According to ML-r²SCAN, Sc$_{3}$PtPd (Cmcm) has a Drude plasma frequency of 3.8 eV.
At the ML-r2SCAN, from the Fermi surface level, Sc$_{5}$Bi$_{4}$Te (I4/m) shows an average plasma frequency ω$_{p}$ of 3.1 eV.